| compound | symmetry | functional | result |
|---|---|---|---|
| Lu3InO6 | R-3 | ML-r2SCAN meta-GGA | maximum polar LO phonon wavenumber 619 cm⁻¹ |
| La2Gd2Cu2TiO10 | P2_1/c | ML-HSE06, on the structure from r2SCAN+U, of the electrons alone, at long wavelengths | Δn 0.116 |